Estimates from a network trained on simulations for real and hypothetical materials.

We ran ML-DFT-r2SCAN on amorphous SiO2/HfO2 with a dipole layer of Bi oxide (remark: a learned potential made the glass; this method failed a lab check; the HfO2 is largely crystalline) and found that its V_th shift is -0.719 V.
When amorphous SiO2/HfO2 with an oxide layer of Tl is calculated with ML-DFT-r2SCAN (remark: a learned potential made the glass; this method failed a lab check; the HfO2 is largely crystalline), the V_th shift is -1.157 V.
We ran ML-DFT-r2SCAN on amorphous SiO2/HfO2 with an oxide layer of 50% In and 50% Ga (remark: a learned potential made the glass; this method failed a lab check; the HfO2 is largely crystalline) and found that its V_th shift is -0.038 V.
We ran ML-DFT-r2SCAN on amorphous SiO2/HfO2 with an oxide layer of 75% Nd and 25% Dy (remark: a learned potential made the glass; this method failed a lab check; the HfO2 is largely crystalline) and found that its V_th shift is -0.538 V.
When amorphous SiO2/HfO2 with an oxide layer of 75% Lu and 25% Mo is calculated with ML-DFT-r2SCAN (remark: a learned potential made the glass; this method failed a lab check; the HfO2 is largely crystalline), the V_th shift is -0.153 V.
When NbO_x-inserted amorphous SiO2/HfO2 at a cation dose of 3.6×10¹⁴ cm⁻² is calculated with ML-DFT-r2SCAN (remark: a learned potential made the glass; this method failed a lab check; the HfO2 is largely crystalline), the V_th shift is -0.238 V.
We ran ML-DFT-r2SCAN on amorphous SiO2/HfO2 with an oxide layer of 75% Eu and 25% Ba (remark: a learned potential made the glass; this method failed a lab check; the HfO2 is largely crystalline) and found that its V_th shift is -0.707 V.
We ran ML-DFT-r2SCAN on amorphous SiO2/HfO2 with an oxide layer of 75% Nb and 25% Pb (remark: a learned potential made the glass; this method failed a lab check; the HfO2 is largely crystalline) and found that its V_th shift is -0.364 V.
When the a-SiO2/a-HfO2 heterostructure with a ternary oxide interlayer of 75 cation% Mo and 25 cation% Th is calculated with ML-DFT-r2SCAN (remark: a learned potential made the glass; this method failed a lab check; the HfO2 is largely crystalline), the V_th shift is -0.264 V.
We ran ML-DFT-r2SCAN on the a-SiO2/a-HfO2 heterostructure with a ternary oxide interlayer of 75 cation% Ho and 25 cation% Mg (remark: a learned potential made the glass; this method failed a lab check; the HfO2 is largely crystalline) and found that its V_th shift is -0.348 V.
We ran ML-DFT-r2SCAN on the a-SiO2/a-HfO2 heterostructure with a ternary oxide interlayer of 75 cation% Pm and 25 cation% Sr (remark: a learned potential made the glass; this method failed a lab check; the HfO2 is largely crystalline) and found that its V_th shift is -0.748 V.
We ran ML-DFT-r2SCAN on the a-SiO2/a-HfO2 heterostructure with a ternary oxide interlayer of 75 cation% Al and 25 cation% Ti (remark: a learned potential made the glass; this method failed a lab check; the HfO2 is largely crystalline) and found that its V_th shift is 0.170 V.
We ran ML-DFT-r2SCAN on the a-SiO2/a-HfO2 heterostructure with a ternary oxide interlayer of 75 cation% Cs and 25 cation% Nb (remark: a learned potential made the glass; this method failed a lab check; the HfO2 is largely crystalline) and found that its V_th shift is -1.732 V.
We ran ML-DFT-r2SCAN on amorphous SiO2/HfO2 with an oxide layer of 75% Sr and 25% Sm (remark: a learned potential made the glass; this method failed a lab check; the HfO2 is largely crystalline) and found that its V_th shift is -1.026 V.
We ran ML-DFT-r2SCAN on the a-SiO2/a-HfO2 heterostructure with a ternary oxide interlayer of 50 cation% Ta and 50 cation% Zr (remark: a learned potential made the glass; this method failed a lab check; the HfO2 is largely crystalline) and found that its V_th shift is -0.116 V.
We ran ML-DFT-r2SCAN on amorphous SiO2/HfO2 with an oxide layer of 50% Rb and 50% Zr, at 10.9×10¹⁴ cations/cm² (remark: a learned potential made the glass; this method failed a lab check; the HfO2 is largely crystalline) and found that its V_th shift is -1.154 V.
When the a-SiO2/a-HfO2 heterostructure with a ternary oxide interlayer of 75 cation% Gd and 25 cation% Ga is calculated with ML-DFT-r2SCAN (remark: a learned potential made the glass; this method failed a lab check; the HfO2 is largely crystalline), the V_th shift is -0.345 V.
When the a-SiO2/a-HfO2 heterostructure with a ternary oxide interlayer of 50 cation% Dy and 50 cation% Ra is calculated with ML-DFT-r2SCAN (remark: a learned potential made the glass; this method failed a lab check; the HfO2 is largely crystalline), the V_th shift is -0.767 V.
When the a-SiO2/a-HfO2 heterostructure with a ternary oxide interlayer of 75 cation% Sr and 25 cation% Zr is calculated with ML-DFT-r2SCAN (remark: a learned potential made the glass; this method failed a lab check; the HfO2 is largely crystalline), the V_th shift is -0.946 V.
We ran ML-DFT-r2SCAN on the a-SiO2/a-HfO2 heterostructure with a ternary oxide interlayer of 75 cation% Na and 25 cation% Sr (remark: a learned potential made the glass; this method failed a lab check; the HfO2 is largely crystalline) and found that its V_th shift is -1.528 V.
When amorphous SiO2/HfO2 with an oxide layer of 75% Ac and 25% Be is calculated with ML-DFT-r2SCAN (remark: a learned potential made the glass; this method failed a lab check; the HfO2 is largely crystalline), the V_th shift is -0.493 V.
We ran ML-DFT-r2SCAN on VO_x-inserted amorphous SiO2/HfO2 at a cation dose of 3.6×10¹⁴ cm⁻² (remark: a learned potential made the glass; this method failed a lab check; the HfO2 is largely crystalline) and found that its V_th shift is -0.233 V.
We ran ML-DFT-r2SCAN on the a-SiO2/a-HfO2 heterostructure with a ternary oxide interlayer of 50 cation% Ag and 50 cation% U (remark: a learned potential made the glass; this method failed a lab check; the HfO2 is largely crystalline) and found that its V_th shift is -0.497 V.
When amorphous SiO2/HfO2 with an oxide layer of 75% Na and 25% Pa is calculated with ML-DFT-r2SCAN (remark: a learned potential made the glass; this method failed a lab check; the HfO2 is largely crystalline), the V_th shift is -1.263 V.